Learned estimates of DFT results for real and hypothetical materials (not first-principles results).

formula; symmetry; case; functional; remark; result
PtIn2; R-3m; -; ML-r2SCAN meta-GGA; -; estimated band gap 0.0 eV
CrW; Pm-3m; (110) surface; ML-r2SCAN meta-GGA; -; WF 4.9 eV
a-Hf₀.₇₈Mg₀.₁₄Sn₀.₀₈O₀.₇₈N₀.₇₂; -; -; ML-r2SCAN meta-GGA; a learned potential made the glass; zero-frequency dielectric constant 23
KLaSiSe4; P21; As on Se's site; an ML model of the study of a defect (r2SCAN, against HSE06's band edges, with one trapped carrier's self-interaction removed); further charges may be stable; defect formation energy at mid-gap under the most favorable growth conditions 1.0 eV